## CaLa4W2O12 (P-1, triclinic)
ML-r²SCAN+U results
estimated min. direct gap: 1.78 eV

## KTiCuS6 (Cmcm, orthorhombic)
ML-hybrid DFT (HSE06) results
estimated min. direct gap: 1.62 eV

## Li6CoO4 (P42/nmc, tetragonal)
ML-r²SCAN+U results
estimated min. direct gap: 3.45 eV

## Tb2TeS2 (Immm, orthorhombic)
ML-hybrid DFT (HSE06) results
remark: 4f levels left out
estimated min. direct gap: 2.80 eV

## VAlO4 (I41/amd, tetragonal)
ML-DFT (r2SCAN) results
estimated min. direct gap: 2.88 eV

## AgAsSe3 (C2/m, monoclinic)
ML-hybrid DFT (HSE06) results
estimated min. direct gap: 0.76 eV

## Li3AgS2 (Ibam, orthorhombic)
ML-DFT (r2SCAN) results
estimated min. direct gap: 2.96 eV

## K3Tl3MgBr8 (R-3m, rhombohedral)
ML-hybrid DFT (HSE06) results
estimated min. direct gap: 4.22 eV

## Cs3CeHg3Br9Cl4 (P-1)
ML-hybrid DFT (HSE06) results
estimated min. direct gap: 2.32 eV

## TiOS (R-3m, rhombohedral)
ML-r²SCAN+rVV10 results
estimated min. direct gap: 1.01 eV

## Cr(O2)Cl2 (P-1)
ML-hybrid DFT (HSE06) results
estimated min. direct gap: 2.78 eV

## TaAlW2S2O6 (P2/c, monoclinic)
ML-r²SCAN+U results
estimated min. direct gap: 1.59 eV

## Cs2SiTe3 (Cmcm, orthorhombic)
ML-hybrid DFT (HSE06) results
estimated min. direct gap: 1.75 eV

## In2Ga3P3As2 (Imm2)
ML-r²SCAN+rVV10 results
estimated min. direct gap: 1.03 eV

## NbSSeI2 (P1, triclinic)
ML-r²SCAN+D4 results
estimated min. direct gap: 1.49 eV

## NaHBrI (Cm, monoclinic)
ML-r²SCAN+rVV10 results
estimated min. direct gap: 4.39 eV